formula	symmetry	method	remark	volume scaling exponent of the magnetic moment
cubic Fe2Rh4O	Fd-3m	ML-r2SCAN	-	0.4
orthorhombic CdCoVO5H	Pnma	ML-r2SCAN+U	-	0.0
tetragonal ScCo4P5	P4/mbm	ML-r2SCAN	-	3.0
tetragonal CuZr2V	P4/mmm	ML-r2SCAN	-	1.3
rhombohedral Ce2Zn10BPd8Rh4	R-3m	ML-r2SCAN	-	1.3
orthorhombic ZnCe	Cmcm	ML-r2SCAN	-	1.1
triclinic Au2Pb3MnScF18	P-1	ML-r2SCAN+U	-	0.0
orthorhombic MnScB3	Cmcm	ML-r2SCAN	-	1.9
Mg2Co6B	Fm-3m	ML-r2SCAN	-	0.9
hexagonal Bi15Ni2Ca4P2	P6_322	ML-r2SCAN	-	4.2
trigonal Ir2In2O7	P321	ML-r2SCAN	-	0.6
monoclinic Co2NiF6	P2_1/m	ML-r2SCAN+U	-	0.0
K4Mn3CoAgF17	P-1	ML-r2SCAN+U	-	0.0
monoclinic TiCr2TeO8	P2_1/m	ML-r2SCAN+U	-	0.2
ScSb4Ni	P4/mmm	ML-r2SCAN	-	3.5
tetragonal PtFeLaSi2	I-4m2	ML-r2SCAN	-	1.2
TmFe4Sc8	P31m	ML-r2SCAN	4f moments left out	1.5
Fe2W3O4F13	Cm	ML-r2SCAN+U+rVV10	-	0.0
La2NiPt3Si4	P-4m2	ML-r2SCAN	-	3.0
orthorhombic PtCrSb	Pnma	ML-r2SCAN	-	0.5
rhombohedral SrFe2Nb2As6O24	R3	ML-r2SCAN+U	-	0.0
triclinic Ni5Cr2NdGe4O20	P1	ML-r2SCAN+U	4f moments left out	0.4
tetragonal Al2CoY	I4/mmm	ML-r2SCAN	-	3.7
trigonal Os4Tc4CN	P3m1	ML-r2SCAN	-	7.3
tetragonal SnAuCoLu2	P4/mmm	ML-r2SCAN	-	2.2
tetragonal AlMoTi6	P4/mmm	ML-r2SCAN	-	3.9
cubic AuTi2V3	F-43m	ML-r2SCAN	-	6.1
triclinic Mo3FeCaF20	P-1	ML-r2SCAN+U	-	0.0
monoclinic VHfS4	C2/m	ML-r2SCAN+rVV10	-	0.3
trigonal Sn2MnSr3O9	P-3m1	ML-r2SCAN+U	-	0.5
orthorhombic AgCoY	Pnma	ML-r2SCAN	-	1.0
monoclinic Mn3FeAs4O16	Pm	ML-r2SCAN+U	-	0.1